Ga₇AlO₁₂ (space group Pnma)
functional: ML-r2SCANh, of the electrons alone, at long wavelengths
index of refraction (n): 1.89